Q: What does ML-r²SCAN give for Ga2Ge2O7 (Fd-3m, #227)?
A: The mean sound velocity vm is 4.6 km/s.

Q: What does ML-r²SCAN+U give for Sc2O5P (C2/c, #15)?
A: The phonon band center is 449 1/cm.

Task: estimate the ML-r²SCAN result for LaNa3S6O15 (Ibam, #72).
Answer: vib. free energy (298 K) 46 meV atom⁻¹

Q: What does ML-r²SCAN give for Sn4VTi4B (Amm2, #38)?
A: The highest magnetic moment on any atom is 1.4 μ_B.

Task: estimate the ML-r²SCAN result for W4GaNbBeGd (P-6m2, #187).
Answer: reflectance (λ = 650 nm) 56 %

Q: What does ML-r²SCAN+rVV10 shifted to the HSE06 gap give for C30Se34 (P-1)?
A: The predicted absorption onset relative to the band gap is 0.16 eV.

Task: estimate the ML-r²SCAN result for CrNdSe3 (Pnma, #62) (remark: 4f levels left out).
Answer: predicted volume deformation potential of the band gap aV 1.3 eV

Q: What does ML-r²SCAN give for WSnNaCs4O3F9 (Pm, #6)?
A: The predicted volume deformation potential of the band gap aV is -0.5 eV.